Estimates for ideal, clean interfaces

We ran estimated r2SCAN+rVV10 on cubic Ta(110) grown on tetragonal Sr4P2O(001) (remark: this method failed a lab check: work of separation) and found that its work of separation W_sep is 1.54 J/m2. We ran estimated r2SCAN+rVV10 on rhombohedral Ni3Se2(01-12) grown on orthorhombic CaSnO3(010) (remark: this method failed a lab check: work of separation) and found that its work of separation W_sep is 0.44 J/m2. When trigonal Ta2N(10-10) grown on tetragonal In(001) is calculated with estimated r2SCAN+rVV10, the work of separation W_sep is 2.32 J/m2. When cubic PdGa(110) grown on orthorhombic PbBi2S4(001) is calculated with estimated r2SCAN+rVV10 (remark: this method failed a lab check: work of separation), the work of separation W_sep is 1.34 J/m2.